# Surrogate-model predictions (not first-principles results)

## NbH2/AlN(10-10) interface
ML-r²SCAN with HSE06 band edges results
remark: this method failed a lab check
n-type Schottky barrier: 2.5 eV

## VRh/6H-SiC(0001) interface
ML-r²SCAN with HSE06 band edges results
remark: this method failed a lab check
n-type Schottky barrier: 1.1 eV

## SrSi/AlGaN2(000-1) interface
ML-r²SCAN with HSE06 band edges results
remark: this method failed a lab check
n-type Schottky barrier: 2.3 eV

## VGe2/Ge(001) interface
ML-r²SCAN with HSE06 band edges results
remark: this method failed a lab check
n-type Schottky barrier: 0.6 eV

## ZrNi2Ga/3C-SiC(001) interface
ML-r²SCAN with HSE06 band edges results
remark: this method failed a lab check
n-type Schottky barrier: 0.6 eV

## PtGa2/4H-SiC(000-1) interface
ML-r²SCAN with HSE06 band edges results
remark: this method failed a lab check
n-type Schottky barrier: 1.4 eV

## PdGa5/Ge(110) interface
ML-r²SCAN with HSE06 band edges results
remark: this method failed a lab check
n-type Schottky barrier: 0.7 eV

## MoN/6H-SiC(0001) interface
ML-r²SCAN with HSE06 band edges results
remark: this method failed a lab check
n-type Schottky barrier: 1.1 eV